# Predictions of a model fitted to DFT for known or invented materials (not simulated directly)

[ML-HSE06] RbScGeS3 in P21/m: electronic permittivity = 5.78
[ML-HSE06] Hf₆PoTe₂N₆ in No. 71: electronic permittivity = 8.7
[ML-HSE06] calcium tin selenide CaSn₂Se₃ in No. 71: electronic permittivity = 15.5
[ML-HSEsol] silver tin indium selenide AgSnInSe₃ in No. 8: electronic permittivity = 8.6
[ML-r²SCAN] SrAlBO4 in Cm: electronic permittivity = 2.77
[ML-r²SCAN and r²SCAN+rVV10] HgIn2Se4 in I-4: electronic permittivity = 7.73
[ML-r²SCAN] barium gallium aluminum selenide BaGaAlSe₄ in No. 72: electronic permittivity by r2SCAN = 5.11
[ML-r²SCAN] Ac3VO7 in P63: electronic permittivity = 4.05
[ML-r²SCAN] Ag₂CdSiSe₄ in No. 2: electronic permittivity by r2SCAN = 6.94
[ML-r²SCAN] FeMgSnWO6 in R3m: electronic permittivity by r2SCAN = 6.27
[ML-r²SCAN] Lu₃Ti₆Ga₃Ag₃O₂₂ in No. 2: electronic permittivity by r2SCAN = 5.65
[ML-HSE06] La₃Al₂Zn₂InO₁₁ in No. 62: electronic permittivity = 3.98
[ML-r²SCAN] palladium ruthenium molybdenum oxide PdRuMoO₆ in No. 15: electronic permittivity by r2SCAN = 13.7
[ML-HSE06] CsSThN in No. 62: electronic permittivity = 4.78
[ML-HSE06] Zn₃SnTeSe₃ in No. 62: electronic permittivity = 7.80
[ML-r²SCAN and r²SCAN+rVV10] CsK3Bi3Br13 in P21: electronic permittivity = 3.82